Values estimated by a neural network for materials that may not exist (not calculations).

We ran ML-r²SCAN+U on trigonal Ni4Ta2O9 [P-3c1] (T/K = 300) and found that its isotopically pure lattice thermal conductivity is 8 W/(m K).
When WSSe monolayer (Se side down) supported on rhodium(100) is calculated with ML-r²SCAN+rVV10, the unrelaxed work of separation is 1.4 J/m².